Machine-learning estimates, not calculations

We ran estimated r2SCAN+rVV10 on monoclinic Pt6Si5(001) covered by cubic TiN(100) and found that its ideal work of separation is 1.8 J m-2.
When cubic InSb(100) covered by cubic ScPd3(110) is calculated with estimated r2SCAN+rVV10 (remark: this method failed a lab check: work of separation), the ideal work of separation is 2.4 J m-2.
When hexagonal MoC(10-11) covered by MAX-phase V2GaC(0001) is calculated with estimated r2SCAN+rVV10, the ideal work of separation is 4.9 J m-2.
We ran estimated r2SCAN+rVV10 on cubic GaP(111)B covered by rhombohedral RbLaS2(0001) and found that its ideal work of separation is 0.6 J m-2.
We ran estimated r2SCAN+rVV10 on monoclinic LaVO4(001) covered by α-Po(100) (remark: this method failed a lab check: work of separation) and found that its ideal work of separation is 0.4 J m-2.
When cubic RuAl(110) covered by cubic Ir3Ge7(110) is calculated with estimated r2SCAN+rVV10, the ideal work of separation is 3.7 J m-2.
When fcc Ni(110) covered by orthorhombic W2C(010) is calculated with estimated r2SCAN+rVV10, the ideal work of separation is 4.5 J m-2.
We ran estimated r2SCAN+rVV10 on cubic V3Sn(100) covered by β-W(100) and found that its ideal work of separation is 6 J m-2.
We ran estimated r2SCAN+rVV10 on monoclinic TaSe3(001) covered by tetragonal TaAs(101) and found that its ideal work of separation is 1.1 J m-2.
We ran estimated r2SCAN+rVV10 on Fm-3m NaF(100) on R-3m Ca2AsI(0001) and found that its ideal work of separation is 0.1 J m-2.
When trigonal Co2AlSi2(0001) covered by bcc Nb(111) is calculated with estimated r2SCAN+rVV10, the ideal work of separation is 4.4 J m-2.
We ran estimated r2SCAN+rVV10 on Heusler Co2FeSi(110) covered by C15 NdPt2(110) and found that its ideal work of separation is 3.3 J m-2.
When Pm-3m AuZn(110) on Imma Zn2SnO4(010) [spinel (110)] is calculated with estimated r2SCAN+rVV10 (remark: this method failed a lab check: work of separation), the ideal work of separation is 2.4 J m-2.
We ran estimated r2SCAN+rVV10 on tetragonal Nb5Ge3(110) covered by orthorhombic NbB(010) and found that its ideal work of separation is 4.4 J m-2.
When Pm-3m MgPd(100) on I4/mmm SrO2(001) is calculated with estimated r2SCAN+rVV10 (remark: this method failed a lab check: work of separation), the ideal work of separation is 5 J m-2.
We ran estimated r2SCAN+rVV10 on CrB-type NiB(010) covered by hexagonal AlB2(10-12) and found that its ideal work of separation is 2.7 J m-2.
When P63/mmc Pm(0001) on Pm-3m TiRe(100) is calculated with estimated r2SCAN+rVV10, the ideal work of separation is 3.8 J m-2.
When Fd-3m MgAl2O4(100) on Pa-3 RuS2(100) is calculated with estimated r2SCAN+rVV10, the ideal work of separation is 1.6 J m-2.
We ran estimated r2SCAN+rVV10 on Ta(110) in contact with ZnWO4(010) (remark: this method failed a lab check: a work of adhesion's change between two substrates) and found that its ideal work of separation is 2.2 J m-2.
When P63/mmc Zr(10-11) on C2/m Pt3Si(11-1) is calculated with estimated r2SCAN+rVV10, the ideal work of separation is 4.9 J m-2.
When hexagonal CaIn2P2(0001) covered by cubic GaAs(111)B is calculated with estimated r2SCAN+rVV10, the ideal work of separation is 1.6 J m-2.
We ran estimated r2SCAN+rVV10 on P4/mmm TiAlN2(001) [rock salt (100)] on Fm-3m Al(100) and found that its ideal work of separation is 2.2 J m-2.
We ran estimated r2SCAN+rVV10 on tetragonal AgAlSe2(101) covered by tetragonal Sn(100) (remark: this method failed a lab check: work of separation) and found that its ideal work of separation is 0.7 J m-2.
When Pnma MoGe2(101) on Pmn21 Cu2HgSiSe4(110) is calculated with estimated r2SCAN+rVV10 (remark: this method failed a lab check: work of separation), the ideal work of separation is 1.3 J m-2.
When C2 Ni5Ge3(100) on R-3m Al4C3(0001) is calculated with estimated r2SCAN+rVV10 (remark: this method failed a lab check: work of separation), the ideal work of separation is 2 J m-2.
We ran estimated r2SCAN+rVV10 on δ-ZnCl2(110) covered by rhombohedral ZrCl2(0001) and found that its ideal work of separation is 0.2 J m-2.
When tetragonal SnF4(001) covered by cubic YSe(100) is calculated with estimated r2SCAN+rVV10 (remark: this method failed a lab check: work of separation), the ideal work of separation is 4.4 J m-2.
We ran estimated r2SCAN+rVV10 on hexagonal Ti(10-10) covered by hexagonal Ru(10-10) and found that its ideal work of separation is 6 J m-2.
We ran estimated r2SCAN+rVV10 on Pt(001) on TaC(110) (rock salt structure) (remark: this method has passed no lab check, and failed one on pairs that react) and found that its ideal work of separation is 5 J m-2.
We ran estimated r2SCAN+rVV10 on cubic GaP(100) covered by sulvanite-type Cu3VSe4(100) and found that its ideal work of separation is 1.1 J m-2.
When Na(110) in contact with MoC(10−11) is calculated with estimated r2SCAN+rVV10 (remark: this method has passed no lab check, and failed one on pairs that react), the ideal work of separation is 1.3 J m-2.
We ran estimated r2SCAN+rVV10 on tetragonal ZnF2(100) covered by tetragonal MnPd(110) (remark: this method failed a lab check: work of separation) and found that its ideal work of separation is 1.1 J m-2.